monoclinic SnIrLa₂ [P2₁/m, monoclinic] by ML-r2SCAN => abs. cross section per particle volume (small sphere in water, 700–1350 nm) 6.48 μm²/μm³
Ca4IrCu [C2/c] by ML-r2SCAN => abs. cross section per particle volume (small sphere in water, 700–1350 nm) 6.62 μm²/μm³
tetragonal La₂SbS [P4/mmm, tetragonal] by ML-r2SCAN+rVV10 => abs. cross section per particle volume (small sphere in water, 700–1350 nm) 15.1 μm²/μm³
monoclinic Bi₄Ti₄CsO₅ [C2/m, monoclinic] by ML-r2SCAN+U => abs. cross section per particle volume (small sphere in water, 700–1350 nm) 6.32 μm²/μm³
tetragonal InCo₄Ca₂As₃ [P4̄m2, tetragonal] by ML-r2SCAN => abs. cross section per particle volume (small sphere in water, 700–1350 nm) 6.17 μm²/μm³
rhombohedral AlIn₆Mg₁₂ [R3̄, rhombohedral] by ML-r2SCAN => abs. cross section per particle volume (small sphere in water, 700–1350 nm) 1.41 μm²/μm³
tetragonal Nb₇GeMo₆W₈ [P4/mmm, tetragonal] by ML-r2SCAN => abs. cross section per particle volume (small sphere in water, 700–1350 nm) 3.55 μm²/μm³
orthorhombic Be₃Sr₂Si [Pmm2, orthorhombic] by ML-r2SCAN => abs. cross section per particle volume (small sphere in water, 700–1350 nm) 8.20 μm²/μm³
tetragonal InZnCr₂La [I4̄m2, tetragonal] by ML-r2SCAN => abs. cross section per particle volume (small sphere in water, 700–1350 nm) 5.33 μm²/μm³
orthorhombic Al₂Ta₅Sb [Fmmm, orthorhombic] by ML-r2SCAN => abs. cross section per particle volume (small sphere in water, 700–1350 nm) 4.50 μm²/μm³
cubic PtIr₈Cu₂Mn₄Sc₃ [F4̄3m, cubic] by ML-r2SCAN => abs. cross section per particle volume (small sphere in water, 700–1350 nm) 3.69 μm²/μm³
SrCa8La3Y6Au2 [P3m1] by ML-r2SCAN => abs. cross section per particle volume (small sphere in water, 700–1350 nm) 6.28 μm²/μm³